- AlSb–In0.75Al0.25Sb heterointerface, (001) orientation, at the in-plane lattice constant of In0.75Al0.25Sb: ML-HSE06 with spin–orbit coupling (remark: this method failed a lab check) electron barrier from the first layer into the second -0.37 eV
- Cd0.8125Mg0.1875Te–Hg0.5625Mg0.4375Te heterointerface, (001) orientation, at the in-plane lattice constant of CdTe: ML-HSE06 with spin–orbit coupling (remark: this method failed a lab check) electron barrier from the first layer into the second -0.45 eV
- Zn0.1875Mg0.8125Se0.375Te0.625–Al0.5625Ga0.4375Sb heterointerface, (110) orientation, at the in-plane lattice constant of InAs0.6875P0.3125: ML-HSE06 with spin–orbit coupling (remark: this method failed a lab check) electron barrier from the first layer into the second -0.10 eV
- Al0.25Ga0.75As/InAs0.4375P0.5625 on AlAs0.375Sb0.625(001): ML-HSE06 with spin–orbit coupling (remark: this method failed a lab check) electron barrier from the first layer into the second -0.24 eV
- AlSb–CdS0.625Te0.375 heterointerface, (001) orientation, at the in-plane lattice constant of GaAs: ML-HSE06 with spin–orbit coupling (remark: this method failed a lab check) electron barrier from the first layer into the second -0.52 eV
- In0.0625Ga0.9375As/GaAs0.3125P0.4375Sb0.25 on Ge(110): ML-HSE06 with spin–orbit coupling (remark: this method failed a lab check) electron barrier from the first layer into the second 0.33 eV
- In0.1875Al0.0625Ga0.75N–Al0.9375Ga0.0625N heterointerface, (0001) orientation, at the in-plane lattice constant of GaN: ML-HSE06 with spin–orbit coupling (remark: this method failed a lab check) electron barrier from the first layer into the second 1.65 eV
- GaAs0.1875Sb0.8125–Al0.9375Ga0.0625P heterointerface, (001) orientation, at the in-plane lattice constant of GaAs: ML-HSE06 with spin–orbit coupling (remark: this method failed a lab check) electron barrier from the first layer into the second -0.45 eV
- Si0.75Ge0.25–Si0.25Ge0.71875Sn0.03125 heterointerface, (001) orientation, at the in-plane lattice constant of InP: ML-HSE06 with spin–orbit coupling (remark: this method failed a lab check) electron barrier from the first layer into the second 0.36 eV
- In0.5625Al0.3125Ga0.125As/In0.125Al0.875As on In0.5625Ga0.4375As(110): ML-HSE06 with spin–orbit coupling (remark: this method failed a lab check) electron barrier from the first layer into the second 0.51 eV
- InAs0.75P0.25/In0.125Ga0.875As0.125Sb0.875 on InP(001): ML-HSE06 with spin–orbit coupling (remark: this method failed a lab check) electron barrier from the first layer into the second 0.73 eV
- In0.9375Al0.0625As0.75P0.25–InP heterointerface, (001) orientation, at the in-plane lattice constant of AlP0.3125Sb0.6875: ML-HSE06 with spin–orbit coupling (remark: this method failed a lab check) electron barrier from the first layer into the second 0.27 eV
- In0.1875Ga0.8125As0.875P0.125–Al0.75Ga0.25As0.5P0.5 heterointerface, (001) orientation, at the in-plane lattice constant of InP: ML-HSE06 with spin–orbit coupling (remark: this method failed a lab check) electron barrier from the first layer into the second 0.33 eV
- In0.8125Al0.1875P–AlAs heterointerface, (001) orientation, at the in-plane lattice constant of InP: ML-HSE06 with spin–orbit coupling (remark: this method failed a lab check) electron barrier from the first layer into the second 0.08 eV
- In0.875Ga0.125As–In0.8125Ga0.1875As0.75P0.25 heterointerface, (110) orientation, at the in-plane lattice constant of In0.75Ga0.25As: ML-HSE06 with spin–orbit coupling (remark: this method failed a lab check) electron barrier from the first layer into the second 0.08 eV
- GaAs–Al0.5Ga0.5Sb heterointerface, (001) orientation, at the in-plane lattice constant of InAs: ML-HSE06 with spin–orbit coupling (remark: this method failed a lab check) electron barrier from the first layer into the second 1.11 eV